Output of a DFT surrogate for real and hypothetical materials.

ML-DFT (r2SCAN) run on ordered Mg0.25Cd0.75Ag (space group Im-3m, cubic) finished: estimated band gap = 0.00 eV
ML-r²SCAN+U run on Mg3 O4 V1 (space group Cmmm, orthorhombic) finished: shear modulus = 129 GPa